Calculated results with some random noise added

Calculations on Ca at a site normally held by Y directly beside a single Ge atom replacing Y in bixbyite Y2O3 with approximate HSE06 (remark: some electrons of Ca_Y–Ge_Y(-3) may be the host's own) yield an energy of the -2/-3 transition below the conduction band bottom of 0.36 eV.

With approximate r2SCAN, we obtain for B(Sc) diffusing via V(Sc) [-3] in Sc2O3 (Ia-3) (bixbyite) a migration barrier (in all three dimensions) of 2.65 eV.

With approximate HSE06, we obtain for O on the C sublattice as a nearest neighbour of the C monovacancy in 3C-SiC (F-43m) an energy of the +1/0 transition above the valence band top of 1.66 eV.

Calculations on B on N's site next to C on N's site in bulk hexagonal BN with approximate HSE06 yield a binding energy of the -1 complex of 0.17 eV.

With approximate r2SCAN, we obtain for the interstitial Mn atom with charge +3 in zircon, ZrSiO4 (unpaired electrons: 4) a migration enthalpy (along [0 0 1]) of 0.51 eV.

With approximate HSE06, we obtain for Ge on Zr's site next to a vacancy of O in monoclinic ZrO2 a transition level for +2/0 relative to the VBM of 3.04 eV.

With approximate HSE06, we obtain for Si on Al's site next to a vacancy of Al in θ-Al2O3 (remark: the host may rearrange around Si_Al–v_Al(+2); the host may rearrange around Si_Al–v_Al(+1)) a +2/+1 level relative to the VBM of -0.32 eV.

Calculations on vanadium diffusing interstitially in diamond-cubic Ge (Fd-3m) (q = +2, unpaired electrons: 3) with approximate r2SCAN yield a migration barrier in all three dimensions of 1.43 eV.

Calculations on Mg on Hf's site next to interstitial H in Hf0.5Zr0.5O2 in hafnia's polar orthorhombic form, with Hf and Zr in alternate (001) planes with approximate HSE06 (remark: the host may rearrange around Mg_Hf(0)) yield a binding energy (positive if they attract) (between neutral defects) of 5.19 eV.

With approximate HSE06, we obtain for the nearest-neighbour pair of Mg occupying one Hf site and substitutional Sc on the Hf site in baddeleyite-type HfO2 a 0/-1 ionization level above the VBM of 0.85 eV.

Calculations on S on Si's site next to S on Si's site in c-Si with approximate HSE06 yield a binding energy when E_F lies at mid-gap of 2.64 eV.

With approximate HSE06, we obtain for As on Si's site next to P on Si's site in α-quartz SiO2 (remark: the host may rearrange around As_Si–P_Si(0)) a binding energy with pair and constituents neutral of 4.09 eV.

Calculations on the Al_In-Si_In pair in bixbyite In2O3 with approximate HSE06 yield an energy lowering upon pairing, Al_In(+1) + Si_In(+1) → Al_In–Si_In(+2) of 0.47 eV.

With approximate HSE06, we obtain for N at a site normally held by P paired with Si on the Ga sublattice at nearest-neighbour distance in zinc-blende GaP an energy lowering upon pairing, N_P(0) + Si_Ga(+1) + 2 e⁻ → N_P–Si_Ga(-1) of 0.62 eV.

Calculations on the F_O substitutional defect directly beside Zr at a site normally held by Ga in beta-Ga2O3 (C2/m) with approximate HSE06 (remark: F_O–Zr_Ga(0) has rearranged away from the named sites; at or just beyond a band edge in HSE06) yield a position of the +2/0 level above the VBM of 4.27 eV.

Calculations on S on As's site next to a vacancy of As in zinc-blende GaAs (F-43m) with approximate HSE06 (remark: the host may rearrange around S_As–v_As(0); S_As–v_As can rearrange into a lower defect) yield an energy of the +2/0 transition below the conduction band bottom of 0.77 eV.

Calculations on the N_O substitutional defect directly beside substitutional Ca on the La site in rhombohedral LaAlO3 with approximate HSE06 yield a charge-conserving binding energy for Ca_La(0) + N_O(+4) → Ca_La–N_O(+4) of 2.15 eV.

Calculations on arsenic substituting for germanium in rutile GeO2 (P42/mnm) with approximate HSE06 yield a depth of the +1/-1 level below the CBM of 0.42 eV.

With approximate HSE06, we obtain for Al in place of one Ga atom next to S on the N site in wurtzite GaN a binding energy (positive if they attract) (Fermi level at the valence band's top) of -0.23 eV.

With approximate r2SCAN, we obtain for Cu_int^+1 in TiO2 (I41/amd) (anatase) a kinetic barrier to long-range diffusion (in all three dimensions) of 0.66 eV.

Calculations on mobile interstitial As with charge +1 in zinc-blende ZnTe with approximate HSE06 yield a migration barrier (in all three dimensions) of 0.77 eV.

With approximate r2SCAN, we obtain for Zn migration by the vacancy mechanism in Ru (P63/mmc) (hcp, on Ru's site, paired with a vacancy of Ru) an energy barrier for diffusion (excluding formation) (in all three dimensions) of 2.53 eV.

With approximate r2SCAN, we obtain for Zr substituting Ta and migrating via a Ta vacancy in WC-type TaN a kinetic barrier to long-range diffusion (in all three dimensions) of 4.11 eV.

Calculations on the +2 state of Te_As with a neighbouring V_As in AlAs (F-43m) (zinc-blende) with approximate r2SCAN (remark: The guest and the vacancy have formal charges of one sign, so they may repel, and be kept together only by the definition) yield a migration barrier (in all three dimensions) of 2.24 eV.